Surrogate-model predictions for possibly hypothetical materials.

ML-r²SCAN+rVV10 run on Cmmm BiTi8O7(010) on Pm-3m KZnF3(110) (remark: this method failed a lab check) finished: work of separation = 1.13 J m-2
ML-r²SCAN+rVV10 run on CaO₂(001)/La₂Si₂O₇(011) (remark: this method failed a lab check) finished: work of separation = 0.63 J m-2
ML-r²SCAN+rVV10 run on TiAl₃(112)/WSe₂(0001) (remark: this method failed a lab check) finished: work of separation = 0.57 J m-2
ML-r²SCAN+rVV10 run on P-4m2 CdZnTe2(100) [zincblende (110)] on P42/mnm TaO2(100) (remark: this method failed a lab check) finished: work of separation = 0.51 J m-2
ML-r²SCAN+rVV10 run on Nb₅N₆(0001)/ScAlN₂(010) [wurtzite (10-10)], coincidence cell 2 (remark: this method failed a lab check) finished: work of separation = 2.36 J m-2
ML-r²SCAN+rVV10 run on Fm-3m Pt(110) on P63/mmc BN(0001) (remark: this method failed a lab check) finished: work of separation = 0.67 J m-2
ML-r²SCAN+rVV10 run on P4/mmm CoPt(001) on Fm-3m K2PtCl6(111) (remark: this method failed a lab check) finished: work of separation = 1.11 J m-2
ML-r²SCAN+rVV10 run on CuSe₂(010)/BaSb₂O₆(101̄1) (remark: this method failed a lab check) finished: work of separation = 0.45 J m-2
ML-r²SCAN+rVV10 run on KCl(110)/LiC(101) (remark: this method failed a lab check) finished: work of separation = 0.32 J m-2
ML-r²SCAN+rVV10 run on trigonal SiO₂(101̄0)/SnWO₄(010), coincidence cell 3 (remark: this method failed a lab check) finished: work of separation = 1.73 J m-2
ML-r²SCAN+rVV10 run on ErMg(100)/Li₃Sb(110), coincidence cell 3 (remark: this method failed a lab check) finished: work of separation = 1.33 J m-2
ML-r²SCAN+rVV10 run on LaMg₃(111)/NaMgF₃(010) (remark: this method failed a lab check) finished: work of separation = 0.84 J m-2